Estimates, from a fitted model

For each compound: ML-estimated elastic constant C12 [GPa]; ML-estimated bulk modulus [GPa]; ML-estimated Debye temperature [K]; ML-estimated shear modulus [gigapascals]
Mn0.8Al0.8Co5.52W0.88 intermetallic: 148 208 432 100
Fe2.925Ca0.0729Sr0.0081Mg0.069Al1.9Si3O12: 111 178 715 90
Zr1.96Cr1.04: 74 106 253 29
Eu0.95Ba0.05CoAl intermetallic: 31.5 54 249 31
sodium scandium molybdenum oxide NaScMo3O8: 119 160 508 71
V3Sn7: 34.9 77 263 48
SbClF12: 6.0 9.4 170 5.2
GaVS4: 9.2 25.9 253 15
Ti0.36V0.64 intermetallic: 105 135 294 32
calcium copper fluoride Ca0.4Cu0.6F2: 49.5 67 408 31
Y13In2Ga3Ni2 intermetallic: 40.9 58 260 30
Pt0.6Ni0.4: 181 243 304 90
tantalum niobium selenide Ta0.309Nb0.721Se2: 50 48.7 217 27
CaZn(CO3)2: 85 98 513 44
KPr2Te2ICl2: 19.6 27.3 170 15
MnSnAu2 intermetallic: 97 99 141 18
potassium palladium bromide K2PdBr6: 13.3 16.2 142 6.7
NaLi3F4: 33.1 58 613 40
NiAs2.95Sb0.05: 54 110 332 55
MnCrMo intermetallic: 96 202 437 90
As4Si3: 31.9 52 322 32
RbZrF5: 18.4 27.6 257 16
Ni3P2S8: 21.1 28.0 256 20
PCl5: 3.89 7.5 160 4.4
Be2GeS4: 49.1 71 449 38
titanium oxide Ti3O2: 103 201 608 100
Re0.87Fe0.13 intermetallic [P6_3/mmc]: 254 361 394 170
Er0.8Ce0.2 intermetallic: 27.6 39.4 163 23
LiN [Fm-3m]: 34.3 49.8 588 38
HgTe0.94Se0.06: 39.7 44.4 138 14
CsCl0.5Br0.5: 9.8 17.0 156 9
Se0.97Te0.03: 7.0 15.0 153 10